Machine-learning estimates, not calculations

According to ML-estimated r²SCAN+rVV10, a SrHg(110)/TiAl(110) junction has a work of separation of 1.68 J/m². At the ML-estimated r²SCAN+rVV10 level, Bi(0001) bonded to NaTaO3(001) (remark: this method failed a lab check: a work of adhesion's change between two substrates) shows a work of separation of 0.33 J/m². At the ML-estimated r²SCAN+rVV10 level, a Cu(110)/CsHgF3(100) junction (remark: this method failed a lab check: work of separation) shows a work of separation of 1.91 J/m². According to ML-estimated r²SCAN+rVV10, a Be(0001)/AgBr(110) junction (remark: this method failed a lab check: work of separation) has a work of separation of 0.96 J/m². At the ML-estimated r²SCAN+rVV10 level, a MgAg(110)/OsSi(110) junction (remark: this method failed a lab check: work of separation) shows a work of separation of 2.86 J/m². At the ML-estimated r²SCAN+rVV10 level, a Ta5B6(010)/BiOBr(001) junction (remark: this method failed a lab check: work of separation) shows a work of separation of 0.34 J/m². At the ML-estimated r²SCAN+rVV10 level, a hexagonal La(0001)/Hf3AlN(021) junction shows a work of separation of 2.51 J/m². According to ML-estimated r²SCAN+rVV10, P-6m2 TaN(10-10) on P63/mcm Zr5Al3C(10-10) has a work of separation of 2.73 J/m². According to ML-estimated r²SCAN+rVV10, a WC(10-10)/Be(0001) junction has a work of separation of 4 J/m². At the ML-estimated r²SCAN+rVV10 level, P-3m1 Sc2C(0001) on Cmcm ScSi(111) shows a work of separation of 2.33 J/m². According to ML-estimated r²SCAN+rVV10, Pnma Ir2Si(001) on Fd-3m HfMo2(100) has a work of separation of 5.51 J/m². According to ML-estimated r²SCAN+rVV10, a Ta5Si3(110)/VTc(110) junction has a work of separation of 4.99 J/m².